According to ML-DFT (r2SCAN), Si3W(AsO4)6 in R3, #146 has a highest figure of merit for piezoelectric energy harvesting of 0.46 GPa.
According to ML-r2SCAN+U and HSE06, ZnCrTi(AsO4)3 in R3c, #161 has a highest figure of merit for piezoelectric energy harvesting of 0.17 GPa.
At the ML-DFT (r2SCAN) level, Sr6In2Al4O15 in P21, #4 shows a highest figure of merit for piezoelectric energy harvesting of 1.46 GPa.
According to ML-r2SCAN+rVV10 and r2SCAN, ZnInAlTe3S in P1, #1 has a highest figure of merit for piezoelectric energy harvesting of 0.34 GPa.
According to ML-DFT (r2SCAN), SmAgS2 in I41md, #109 has a highest figure of merit for piezoelectric energy harvesting of 0.73 GPa.
According to ML-r2SCAN+U+rVV10 and HSE06, VUO5 in Cm has a highest figure of merit for piezoelectric energy harvesting of 10.19 GPa.
According to ML-r2SCAN+U and HSE06, CaNdCoO4 in I4mm, #107 has a highest figure of merit for piezoelectric energy harvesting of 3.45 GPa.
According to ML-r2SCAN+rVV10 and r2SCAN, CoAl2Se4 in P-42m, #111 has a highest figure of merit for piezoelectric energy harvesting of 0.09 GPa.
According to ML-DFT (r2SCAN), Sr3Al3SbSi2O14 in P321, #150 has a highest figure of merit for piezoelectric energy harvesting of 4.45 GPa.
At the ML-r2SCAN+U and HSE06 level, Sr6Cu5Se15 in R32, #155 shows a highest figure of merit for piezoelectric energy harvesting of 0.40 GPa.
At the ML-r2SCAN+rVV10 and r2SCAN level, RbZnAs in P-6m2 shows a highest figure of merit for piezoelectric energy harvesting of 0.16 GPa.
According to ML-r2SCAN+rVV10 and r2SCAN, Cd2HgSe3 in Cc, #9 has a highest figure of merit for piezoelectric energy harvesting of 0.93 GPa.
According to ML-DFT (r2SCAN), W3Mg3As2S8 in P1, #1 has a highest figure of merit for piezoelectric energy harvesting of 0.66 GPa.
At the ML-DFT (r2SCAN) level, Cs2Be2Si2O7 in Pnn2 shows a highest figure of merit for piezoelectric energy harvesting of 0.08 GPa.
According to ML-r2SCAN+rVV10 and r2SCAN, Hg2Pt3SeS4 in I-4m2, #119 has a highest figure of merit for piezoelectric energy harvesting of 0.17 GPa.
At the ML-DFT (r2SCAN) level, rubidium hexafluorohafnate in P-62m, #189 shows a highest figure of merit for piezoelectric energy harvesting of 0.92 GPa.
At the ML-r2SCAN+rVV10 and r2SCAN level, BaAg2SnSeTe3 in P1, #1 shows a highest figure of merit for piezoelectric energy harvesting of 1.38 GPa.
At the ML-DFT (r2SCAN) level, ZnAl2Se3Te in P1, #1 shows a highest figure of merit for piezoelectric energy harvesting of 0.09 GPa.
At the ML-r2SCAN+rVV10 and r2SCAN level, BaAg2SnOS3 in P1 shows a highest figure of merit for piezoelectric energy harvesting of 1.07 GPa.
At the ML-r2SCAN+rVV10 and r2SCAN level, Ra2YAlSe5 in Cmc21, #36 shows a highest figure of merit for piezoelectric energy harvesting of 0.51 GPa.
According to ML-DFT (r2SCAN), Zn3CrN4 in Pmn21, #31 has a highest figure of merit for piezoelectric energy harvesting of 3.46 GPa.
According to ML-r2SCAN+rVV10 and r2SCAN, ZnBe7Te8 in F-43m, #216 has a highest figure of merit for piezoelectric energy harvesting of 0.65 GPa.
At the ML-DFT (r2SCAN) level, Cu2PdSiSe4 in Pmn21 shows a highest figure of merit for piezoelectric energy harvesting of 0.77 GPa.
At the ML-r2SCAN+rVV10 and r2SCAN level, Zn3Se2O in P3m1, #156 shows a highest figure of merit for piezoelectric energy harvesting of 0.88 GPa.
According to ML-r2SCAN+U and HSE06, KAlO2 in I-42d has a highest figure of merit for piezoelectric energy harvesting of 7.46 GPa.
At the ML-DFT (r2SCAN) level, Ag2BeSiS4 in I-42m shows a highest figure of merit for piezoelectric energy harvesting of 0.82 GPa.
At the ML-r2SCAN+U and HSE06 level, Mn3La7O13F in C2 shows a highest figure of merit for piezoelectric energy harvesting of 0.67 GPa.
According to ML-r2SCAN+rVV10 and r2SCAN, K4RbAl4Sn19At in I-43m, #217 has a highest figure of merit for piezoelectric energy harvesting of 0.13 GPa.
At the ML-DFT (r2SCAN) level, diphosphorus pentoxide in Cm, #8 shows a highest figure of merit for piezoelectric energy harvesting of 2.63 GPa.
At the ML-r2SCAN+rVV10 and r2SCAN level, calcium selenogallate in I-4, #82 shows a highest figure of merit for piezoelectric energy harvesting of 9.88 GPa.
At the ML-DFT (r2SCAN) level, AgHg2AlS4 in I-42m, #121 shows a highest figure of merit for piezoelectric energy harvesting of 4.77 GPa.
According to ML-DFT (r2SCAN), Hf3GeO8 in P-43m, #215 has a highest figure of merit for piezoelectric energy harvesting of 9.45 GPa.